Compound  Functional  Shortest distance across the interface [angstrom]
MoSe2(0001) covered by ScPO4(110)  ML-r²SCAN+rVV10  3.10